# Predictions of a model fitted to DFT for possibly hypothetical materials

ML-r²SCAN run on Hf9Ta3Ir4N4 (F-43m) finished: stiffness matrix element C12 = 155 GPa
ML-r²SCAN run on Sc2SGa (P4/mmm) finished: stiffness matrix element C12 = 60 GPa